Rough figures, taken from calculations and perturbed at random

When V_C–V_C in zinc blende SiC is calculated with approximate HSE06 hybrid DFT, the ε(+1/0) − Ev is 1.48 eV.
When Al_Ga–V_Ga in wurtzite GaN in No. 186 is calculated with approximate HSE06 hybrid DFT, the ε(0/-1) − Ev is 1.73 eV.